* SiSn (Sn content 6.25%)–SiGe (Ge content 31.25%) heterointerface, pseudomorphic on Si0.75Ge0.25(001): ML-HSE06 + spin-orbit coupling (remark: this method failed a lab check) hole barrier from the first layer into the second -0.07 eV
* Zn0.1875Cd0.125Mg0.6875S/InAs0.25P0.75 on In0.75Al0.25As(001): ML-HSE06 + spin-orbit coupling (remark: this method failed a lab check) hole barrier from the first layer into the second -1.45 eV
* Zn0.1875Cd0.125Mg0.6875S0.75Se0.25–Al0.625Ga0.375As0.4375Sb0.5625 heterointerface, pseudomorphic on InP(001): ML-HSE06 + spin-orbit coupling (remark: this method failed a lab check) hole barrier from the first layer into the second -2.01 eV
* In0.5625Al0.0625Ga0.375As–ZnS heterointerface, pseudomorphic on GaAs(001): ML-HSE06 + spin-orbit coupling (remark: this method failed a lab check) hole barrier from the first layer into the second 1.49 eV
* InGaAs (In content 87.5%)–In0.875Ga0.125As0.8125P0.1875 heterointerface, pseudomorphic on InP(001): ML-HSE06 + spin-orbit coupling (remark: this method failed a lab check) hole barrier from the first layer into the second 0.10 eV
* In0.0625Al0.9375As0.3125P0.6875–ZnSSe (Se content 43.75%) heterointerface, pseudomorphic on ZnS(110): ML-HSE06 + spin-orbit coupling (remark: this method failed a lab check) hole barrier from the first layer into the second 0.61 eV
* AlP–GaAsP (P content 87.5%) heterointerface, pseudomorphic on GaAs(001): ML-HSE06 + spin-orbit coupling (remark: this method failed a lab check) hole barrier from the first layer into the second -0.67 eV
* In0.125Al0.625Ga0.25N/In0.0625Al0.25Ga0.6875N on GaN(0001): ML-HSE06 + spin-orbit coupling (remark: this method failed a lab check) hole barrier from the first layer into the second -0.18 eV